Properties predicted by machine learning (not first-principles results):

the hexagonal V₂AlC(0001)/tetragonal Ca₄As₂O(001) contact was studied in ML-r2SCAN+rVV10 with HSE06 band edges (remark: this method failed a lab check), where its n-type SBH equals -0.09 eV. Pm-3m ErMg(110) on Fm-3m HfO2(110) was studied in ML-r2SCAN+rVV10 with HSE06 band edges (remark: this method failed a lab check; 4f levels left out), where its n-type SBH equals 0.77 eV.